Estimates, from a fitted model

Columns: ML-estimated bulk modulus K [GPa]; ML-estimated formation enthalpy [eV/atom]; ML-estimated thermal conductivity [W m⁻¹ K⁻¹]
Na3 O2 P1 Se2, 28.4, -1.67, 1.16
Na₄.₂Li₉.₈Al₄O₁₃, 72, -2.55, 3.04
Nb₂.₉₇Zr₀.₀₃Sn₀.₉, 160, -0.17, 10.3
rhombohedral Rb₆Br₃.₈₈N₀.₁₂O [R3̄c], 15.8, -1.74, 0.66
As3 Cu1 Sn2, 63, -0.08, 3.57
Ga1 Mo1 Si1, 168, -0.35, 14.9
Cu2 O5 Rh2, 169, -0.86, 8.9
Ga9 Mn2 Sr1, 71, -0.24, 8.9
O3 Pb1 Rh1, 171, -1.02, 3.81
Ga22 Re1, 71, -0.08, 20.6
CsLiMnO4, 25.1, -1.77, 1.54
F4 La2 S1, 87, -4.02, 2.83
Ga2SSe5Zn3, 52, -0.86, 2.92
Tm₁.₈₅Fe₀.₁₅Ir₂O₇, 200, -2.27, 4.02
Sc0.55Zr0.5H3.45, 85, -0.43, 10.3
NdCoAsO₀.₉₁F₀.₀₉, 105, -1.91, 5.1